Values estimated by a neural network for known or invented materials.

We ran ML-r2SCAN on Ni5Al4Ge (space group P4/mmm) and found that its ε_2^inter(5 eV) is 9.9.
When Na₆La₇Sc₃Si₆O₃₀ (space group P321) is calculated with ML-r²SCAN + SOC, the spin-orbit-induced spin splitting in the conduction band is 0.0 meV.
When SrMo₂O₄(PO₄)₂ (space group P2₁/c) (T/K = 300) is calculated with ML-r2SCAN, the median phonon lifetime (heat-carrying modes) is 3.93 ps.
We ran ML-r2SCAN on Al₉Fe₃Cu₂SiGe₃Pd₆ (space group P-3m1) and found that its average volume per atom is 14.4 Å³/atom.
When NbCoYPt (space group Pmmm) is calculated with ML-r2SCAN, the bulk modulus under hydrostatic loading is 138 GPa.
We ran ML-r2SCAN on Hf4PbZn (space group P4/mmm) (remark: probably metallic, and in good metals electrons carry most of the heat) and found that its κ_ph,min is 0.554 W/mK.
We ran ML-r2SCAN on SrIrSb (space group C2/m) and found that its unscreened Drude plasma frequency ħω_p is 2.45 eV.
When HfV2Co (space group R-3m) is calculated with ML-r2SCAN, the elastic modulus c11 is 257 GPa.